Task: estimate the ML-r2SCAN result for the (10-14) face of hexagonal Ga3MoN4 in P6_3/mmc.
Answer: workfunction 4.4 eV